Neural-network predictions for possibly hypothetical materials (not simulated directly):

With ML-r²SCAN+rVV10, we obtain for the (010) surface of AuIrS2 [P2/c] a valence band maximum below the vacuum level of 5.6 eV.

With ML-r²SCAN+rVV10, we obtain for a (0001)-oriented KCeSe2 surface [R-3m, No. 166] a valence band maximum below the vacuum level of 1.5 eV.

Calculations on the (11-20) surface of Ge3As2Te6 [R-3m] with ML-r²SCAN+D4 yield a valence band maximum below the vacuum level of 4.7 eV.

With ML-DFT-r2SCAN, we obtain for the (01-11) surface of K3CeNb2O8 [P-3m1] a valence band maximum below the vacuum level of 2.3 eV.

With ML-r²SCAN+rVV10, we obtain for a (021)-oriented Ag3VSe2S2 surface [Cmm2, No. 35] a valence band maximum below the vacuum level of 5.1 eV.

Calculations on the (11-2) surface of In2WN4 [P21/c] with ML-DFT-r2SCAN yield a valence band maximum below the vacuum level of 5.6 eV.

With ML-DFT-r2SCAN, we obtain for a (101)-oriented Hg2SnSe4 surface [I-42m, No. 121] a valence band maximum below the vacuum level of 5.9 eV.

Calculations on a (110)-oriented ScGaTeO6 surface [P4_2nm, No. 102] with ML-r²SCAN+rVV10 yield a valence band maximum below the vacuum level of 7.7 eV.

Calculations on a (10-11)-oriented FeWO4 surface [R3m, No. 160] with ML-r²SCAN+U yield a valence band maximum below the vacuum level of 5.7 eV.

With ML-DFT-r2SCAN, we obtain for the (100) surface of InCrO3 [C2/m] a valence band maximum below the vacuum level of 5.2 eV.

With ML-DFT-r2SCAN, we obtain for a (001)-oriented Cs2SeOF4 surface [Cmcm, No. 63] a valence band maximum below the vacuum level of 6.3 eV.

Calculations on a (01-12)-oriented Ba2La2H12RuPt surface [P-3m1, No. 164] with ML-r²SCAN+rVV10 yield a valence band maximum below the vacuum level of 4.1 eV.

With ML-r²SCAN+rVV10, we obtain for a (010)-oriented NaGaSeS surface [Cmc2_1, No. 36] a valence band maximum below the vacuum level of 5.1 eV.

With ML-DFT-r2SCAN, we obtain for a (001)-oriented Rb2Mn3Te4 surface [Ibam, No. 72] a valence band maximum below the vacuum level of 2.9 eV.

With ML-DFT-r2SCAN, we obtain for a (100)-oriented VSbO5 surface [P2_1/c, No. 14] a valence band maximum below the vacuum level of 8.6 eV.

Calculations on a (110)-oriented AgHg2InS4 surface [Pmn2_1, No. 31] with ML-r²SCAN+rVV10 yield a valence band maximum below the vacuum level of 5.9 eV.